Surrogate-model predictions for real and hypothetical materials (not calculations).

With ML-r2SCAN meta-GGA, we obtain for SbMgIn4 (P4/mmm, #123) a visible light transmission (VLT) through a 10 nm film of 15.0 %.